# ML estimates for materials that may not exist

crystal  space group  case  method  remark  result
BAs(110)/YIr₂ interface  -  -  ML-r2SCAN  -  interface energy 0.9 J/m²
Lu₂SiO₅(20-1) grown on NaCl(100)  -  -  ML-r2SCAN+rVV10 with HSE06 band edges  -  valence band offset ΔEv (positive if lower in NaCl) 0.8 eV
bcc W(100) on a Bi₂S₃(100) substrate  -  -  ML-r2SCAN+rVV10 with HSE06 band edges  this method failed a lab check  n-type SBH 0.2 eV
HgScS2  I-42d  Sc-on-Hg antisite defect  ML-r2SCAN with HSE06 band edges  further charges may be stable  trap level Et − Ev (+/0) 1.2 eV
ZnSc2S4  Fd-3m  interstitial H  ML-r2SCAN with HSE06 band edges  further charges may be stable  trap level Et − Ev (+/0) 1.6 eV
CuZn(110) deposited on Al-ended V₂AlC(0001)  -  -  ML-r2SCAN+rVV10  this method failed a lab check  ideal work of separation 2.9 J/m²
amorphous Y39Hf35Si26 oxide  -  -  ML-r2SCAN with HSE06's shift  a learned potential made the glass; this method failed a lab check  estimated Tauc optical gap 5.8 eV
amorphous Hf₃₆.₉Al₃.₇O₁₉.₆N₃₉.₈  -  -  ML-r2SCAN+rVV10  a learned potential made the glass  ρ 9.8 g cm⁻³
AlGaAs (Al content 43.75%)–AlGaAs (Al content 56.25%) heterointerface, (110) orientation, at the in-plane lattice constant of GaAs  -  -  ML-HSE06 + SOC  this method failed a lab check  valence band offset ΔEv (positive if lower in Al₀.₅₆₂₅Ga₀.₄₃₇₅As) 0.1 eV
Ga(010) deposited on NiGe(210)  -  -  ML-r2SCAN+rVV10  this method failed a lab check  ideal work of separation 2.0 J/m²
amorphous Si₂₃.₃Al₈.₈La₃.₂O₆₄.₇  -  -  ML-r2SCAN  a learned potential made the glass  estimated electronic band gap taking tail states into account 4.4 eV
tetragonal MnPtO₄(1 1 0) surface  I4₁md  -  ML-r2SCAN  -  E_surf 1.5 J/m²